Rough figures, taken from calculations and perturbed at random

Formula  Space group  Case  Theory  Remark  Result
alpha-SnO  -  In_Sn-N_O complex  approximate HSE06  -  binding energy (positive if they attract) (In_Sn(-1) + N_O(-1) + h⁺ → In_Sn–N_O(-1)) 0.3 eV
monoclinic HfO2  -  N_O-Sn_Hf pair  approximate HSE06  some electrons of N_O–Sn_Hf(-3) may be the host's own  binding energy with the Fermi level at the conduction band's bottom -0.6 eV
theta-Al2O3  C2/m  nearest-neighbor pair of F on the O site and a F_O substitution  approximate HSE06  -  equilibrium binding energy at mid-gap -0.32 eV
quartz (SiO2)  P3221  Zr occupying one Si site directly beside the Al-on-Si substitution  approximate HSE06  the host may rearrange around Al_Si–Zr_Si(+1)  transition level above valence band (+1/0) -0.19 eV